Machine-learning estimates, not calculations

{"formula": "monoclinic zirconia", "case": "interstitial copper adjacent to interstitial vanadium", "xc": "estimated hybrid DFT (HSE06)", "binding energy for (Cu_i–vanadium_i)⁺¹ formed from Cu_i⁺¹ + vanadium_i⁰ (> 0 is attractive) [eV]": 0.44}
{"formula": "wurtzite AlN", "case": "Fe on Al's site next to O on N's site", "xc": "estimated HSE06", "remark": "shallow levels aren't counted", "position of the 0/-2 level above the VBM [eV]": 5.42}
{"formula": "beta-Ga2O3", "sg": "C2/m", "case": "first-neighbour pair formed by one O atom in an interstitial position and a vacancy on the Ga sublattice", "xc": "surrogate HSE06", "energy released by the reaction v_Ga(+1) + O_i(+1) → v_Ga–O_i(+2) [eV]": 1.82}
{"formula": "YOF", "sg": "R-3m", "case": "migration of interstitial Sb, rhombohedral, charge -1", "xc": "ML-predicted HSE06", "kinetic barrier to long-range diffusion [eV]": 1.2}
{"formula": "HfZrO4", "sg": "Pc", "case": "S replacing an O atom paired with substitutional Si on the Zr sublattice, an ordered alloy", "xc": "surrogate HSE06", "defect-pair binding energy for S_O(+4) + Si_Zr(0) → S_O–Si_Zr(+4) [eV]": 2.82}
{"formula": "c-Si", "case": "vacant Si site next to one Ge atom in place of a host Si atom", "xc": "ML-HSE06", "remark": "shallow levels aren't counted", "ε(+1/0) referenced to the valence band edge [eV]": 0.21}
{"formula": "HfO2", "case": "Lu_Hf with a neighbouring V_Hf [-5], monoclinic", "xc": "ML-estimated r2SCAN", "migration energy [eV]": 2.89}
{"formula": "wurtzite GaN", "case": "Ti_Ga-F_i pair", "xc": "estimated HSE06", "binding energy for all-neutral constituents [eV]": 3.15}
{"formula": "bixbyite Sc2O3", "case": "complex of C replacing a Sc atom and a vacancy on the O site", "xc": "surrogate HSE06", "fixed-charge binding energy (q = +3) [eV]": 0.97}
{"formula": "4H-silicon carbide", "case": "gallium on the carbon site next to vanadium on the silicon site", "xc": "estimated DFT-HSE06", "remark": "shallow levels aren't counted", "(0/1−) level relative to the valence band maximum [eV]": 2}
{"formula": "A-La2O3", "case": "complex of phosphorus in place of one oxygen atom and strontium in place of one lanthanum atom", "xc": "ML-predicted HSE06", "complex binding energy for total charge +4 [eV]": 1.12}
{"formula": "2H-MoS2", "sg": "P63/mmc", "case": "Na_Mo-Si_S complex", "xc": "ML-HSE06", "remark": "shallow levels aren't counted", "ε(-2/-3) − E_V [eV]": 1.34}
{"formula": "ZrSiO4", "sg": "I41/amd", "case": "As occupying one Zr site adjacent to Ca on the Si sublattice", "xc": "estimated HSE06", "binding energy of the pair in charge state +2 [eV]": 0.98}
{"formula": "wurtzite ZnO", "case": "nearest-neighbor pair of an oxygen vacancy and substitutional hafnium on the zinc sublattice", "xc": "ML-HSE06", "complex binding energy for total charge +4 [eV]": -1.88}
{"formula": "zinc-blende GaP", "sg": "F-43m", "case": "first-neighbour pair formed by Li at an interstitial site and Cl on the P sublattice", "xc": "ML-HSE06", "binding energy (positive if they attract) (Fermi level at the valence band's top) [eV]": -0.75}
{"formula": "bixbyite In2O3", "case": "complex of the In vacancy and a Be atom at an interstitial site", "xc": "surrogate HSE06", "neutral complex dissociation energy [eV]": 4.44}
{"formula": "beta-Si3N4", "sg": "P63/m", "case": "nearest-neighbour configuration of Ba at a site normally held by Si and Re substituting for Si", "xc": "estimated HSE06", "neutral binding energy [eV]": 2.66}
{"formula": "rock-salt MgO", "case": "As_i(+1)", "xc": "ML-r2SCAN", "migration barrier [eV]": 0.86}
{"formula": "wurtzite BeO", "sg": "P63mc", "case": "extra, interstitial N atom beside Ge on the Be site", "xc": "ML-predicted HSE06", "binding energy of the +4 complex [eV]": -3.1}
{"formula": "rutile SnO2", "sg": "P42/mnm", "case": "As on O's site next to Nb on Sn's site", "xc": "ML-predicted HSE06", "binding energy of the +4 complex [eV]": -0.51}
{"formula": "Cu2O", "case": "K interstitial with charge +1, cuprite", "xc": "ML-predicted r2SCAN", "rate-limiting migration barrier [eV]": 0.23}
{"formula": "2H-WSe2", "sg": "P63/mmc", "case": "nearest-neighbour configuration of the Al_W substitutional defect and substitutional S on the Se site", "xc": "ML-predicted HSE06", "fixed-charge binding energy (q = -3) [eV]": 0.06}
{"formula": "HfSiO4", "sg": "I41/amd", "case": "Al_Si-La_Si complex", "xc": "estimated HSE06", "remark": "shallow levels aren't counted", "transition level above valence band (+1/0) [eV]": 0.76}
{"formula": "ZB GaAs", "case": "Te on As's site next to interstitial O", "xc": "estimated HSE06", "binding energy (positive if they attract) (Te_As(+1) + O_i(0) → Te_As–O_i(+1)) [eV]": 0.05}